ML-r²SCAN gives YNi2Pt [P4/mmm] a dielectric loss factor ε″ at 633 nm wavelength of 31.3.
ML-r²SCAN predicts that Ti₄Au₂PN [P3̄m1] has a dielectric loss factor ε″ at 633 nm wavelength of 19.2.
ML-r²SCAN predicts that Ti₂Mn₂Pd₂NiSi [P4̄m2] has a dielectric loss factor ε″ at 633 nm wavelength of 20.3.
ML-r²SCAN predicts that SiNiAuPt [I4̄m2] has a dielectric loss factor ε″ at 633 nm wavelength of 20.8.
ML-r²SCAN predicts that Ni₃Zn₅ [I4/mmm] has a dielectric loss factor ε″ at 633 nm wavelength of 11.3.
ML-r²SCAN predicts that IrCuGaAl [Cmme] has a dielectric loss factor ε″ at 633 nm wavelength of 24.4.
ML-r²SCAN predicts that La₂Sn₄MoPd₃ [Amm2] has a dielectric loss factor ε″ at 633 nm wavelength of 18.3.
ML-r²SCAN predicts that HoCo₂Ge₂ [I4/mmm] has a dielectric loss factor ε″ at 633 nm wavelength of 12.9.
ML-r²SCAN gives Mg₅ZrPt₄ [P4/mmm] a dielectric loss factor ε″ at 633 nm wavelength of 17.3.
ML-r²SCAN gives AgZn [P6/mmm] a dielectric loss factor ε″ at 633 nm wavelength of 15.5.
ML-r²SCAN predicts that BaSmSn2 [P212121] has a dielectric loss factor ε″ at 633 nm wavelength of 16.6.
ML-r²SCAN predicts that ZrTa3B4 [Pmm2] has a dielectric loss factor ε″ at 633 nm wavelength of 20.4.
ML-r²SCAN predicts that TaVAu₄ [F4̄3m] has a dielectric loss factor ε″ at 633 nm wavelength of 24.0.
ML-r²SCAN gives Ru₂CuAl₃ [P3̄m1] a dielectric loss factor ε″ at 633 nm wavelength of 17.8.
ML-r²SCAN gives BaAlSiF [P4/nmm] a dielectric loss factor ε″ at 633 nm wavelength of 4.6.
ML-r²SCAN gives MgTiRh₂ [P4/mmm] a dielectric loss factor ε″ at 633 nm wavelength of 19.1.
ML-r²SCAN gives Zr₃Zn₃In₂ [Pmmn] a dielectric loss factor ε″ at 633 nm wavelength of 18.1.
ML-r²SCAN gives Zn₅Sn [Cmmm] a dielectric loss factor ε″ at 633 nm wavelength of 18.6.
ML-r²SCAN gives Zr₃Ni₂Ir [Cmmm] a dielectric loss factor ε″ at 633 nm wavelength of 14.9.
ML-r²SCAN predicts that Ba3Os2O7 [I4/mmm] has a dielectric loss factor ε″ at 633 nm wavelength of 0.7.
ML-r²SCAN gives Y₂SnBi₂Se [P6₃/mcm] a dielectric loss factor ε″ at 633 nm wavelength of 17.1.
ML-r²SCAN predicts that Mn2Ni8P [P4/mmm] has a dielectric loss factor ε″ at 633 nm wavelength of 29.0.
ML-r²SCAN gives SrCa₄Zn₂Ag₁₂Ge₄ [P3̄m1] a dielectric loss factor ε″ at 633 nm wavelength of 18.8.
ML-r²SCAN gives Ti4SiC2Bi [P-6m2] a dielectric loss factor ε″ at 633 nm wavelength of 17.3.
ML-r²SCAN gives ScTi₂C₂ [C2/c] a dielectric loss factor ε″ at 633 nm wavelength of 11.7.
ML-r²SCAN predicts that Ni₆Pb₂As [P6̄2m] has a dielectric loss factor ε″ at 633 nm wavelength of 18.5.
ML-r²SCAN predicts that HfNiRhCu [Pmmm] has a dielectric loss factor ε″ at 633 nm wavelength of 40.7.
ML-r²SCAN gives Al₅Si [P6̄2m] a dielectric loss factor ε″ at 633 nm wavelength of 24.0.
ML-r2SCAN+rVV10 gives W₂SbS [R3̄m] a dielectric loss factor ε″ at 633 nm wavelength of 17.9.
ML-r²SCAN predicts that Sc₂AlReSiPd₂ [P3̄m1] has a dielectric loss factor ε″ at 633 nm wavelength of 20.1.
ML-r²SCAN gives La₂₀Si₁₅Pd₃Pt₂ [P3̄1c] a dielectric loss factor ε″ at 633 nm wavelength of 17.5.
ML-r²SCAN gives La2Ag7Sb [P-4m2] a dielectric loss factor ε″ at 633 nm wavelength of 14.6.